Learned estimates of DFT results for materials that may not exist.

## film of F-43m CdSe(110) on P42/mnm SnO2(110), coincidence cell 2
ML-r2SCAN+rVV10 with HSE06 band edges results
VBO (CdSe relative to SnO2): 2.1 eV